Estimated by a model fitted to DFT

rhombohedral LiPb(10-11)/orthorhombic copper diselenide (101)
functional: ML-r2SCAN+rVV10
separation work: 1.5 J/m2

P213 CoSi(100) on Pmc21 AlGaN2(010) [wurtzite (10-10)]
functional: ML-r2SCAN+rVV10
remark: this method failed a lab check: work of separation
separation work: 2.1 J/m2